ML-DFT (r2SCAN) gives Al7La3Pt3 (No. 5) a plasma frequency of 2.31 eV.